Estimates from a network trained on simulations for real and hypothetical materials

ML-r2SCAN+rVV10 run on MoSi2(110) contact to GaSe monolayer finished: unrelaxed work of separation = 0.56 J/m²